| Formula | Space group | System | Functional | Remark | Result |
|---|---|---|---|---|---|
| Cu2Al2Te3S | C2 | F on Te's site, in the growth that favours it most | ML-r2SCAN+rVV10 with HSE06 band edges | further charges may be stable | formation energy with Fermi level at valence band top (charge 0) 2.98 eV |
| rhombohedral C2N14Ta5V5 | R-3m | - | ML-r²SCAN | - | vibrational free energy (1000 K) -171 meV/atom |
| orthorhombic AsBa2MgP | Cmc21 | - | ML-r2SCAN+rVV10 | - | predicted gap slope with log volume 1.20 eV |
| monoclinic Al3InIr2Pd2 | Cm | - | ML-r²SCAN | - | cohesive energy with spin-orbit coupling 4.99 eV/atom |
| cubic GaLiNi2 | Fm-3m | - | ML-r²SCAN | - | daylight through a 10 nm film 33.9 % |
| YRuPdSi2 | I-4m2 | - | ML-r²SCAN | - | daylight through a 10 nm film 30.7 % |
| Nd2CoAs3 | Pm-3m | - | ML-r²SCAN | - | Poisson ratio 0.275 |
| ZrSc3CuIr | Cmc21 | - | ML-r²SCAN | - | density 6.77 g/cm³ |